Machine-learning estimates, not calculations

NbRh3(100) on top of ZrTe(11-20) by estimated r2SCAN+rVV10 → ideal work of separation 3.06 J/m^2
I4/mmm In(101) on Fm-3m ThSe(100) by estimated r2SCAN+rVV10 → ideal work of separation 1.33 J/m^2
Pb(111) on TiSi-terminated Ti5Si3(0001) (Mn5Si3 type) by estimated r2SCAN+rVV10 (remark: this method has passed no lab check, and failed one on pairs that react) → ideal work of separation 1.43 J/m^2
Ag2F(10-10) on top of Ge3N4(10-10) by estimated r2SCAN+rVV10 (remark: this method failed a lab check: work of separation) → ideal work of separation 1.83 J/m^2
P63/mmc Pt2Si3(0001) on I4/mmm Ba2ZnN2(110) by estimated r2SCAN+rVV10 (remark: this method failed a lab check: work of separation) → ideal work of separation 2.03 J/m^2
Ca2SnO4(101) on top of AgInO2(01-12) by estimated r2SCAN+rVV10 → ideal work of separation 1.25 J/m^2
Zr(10-11) on top of Cr2AlC(10-10) by estimated r2SCAN+rVV10 → ideal work of separation 3.36 J/m^2
ScAuSn(100) on top of Ba2PCl(10-14) by estimated r2SCAN+rVV10 → ideal work of separation 1.25 J/m^2